Compound  Symmetry  Functional  mh* along c [m0]
Ca2 O4 S1  Cmcm, no. 63  ML-DFT-r2SCAN  1.69
Cs4 Mn3 Se16 Sn3 Sr6 U1  Cmcm, no. 63  ML-r2SCAN+rVV10  7.1